crystal & functional & remark & elastic modulus (E) [GPa] \\
\hline
non-crystalline Si63Te19As18 & ML-r2SCAN+rVV10 & a learned potential made the glass & 54 \\
non-crystalline Ge61Se39 & ML-r2SCAN+rVV10 & a learned potential made the glass & 43.1 \\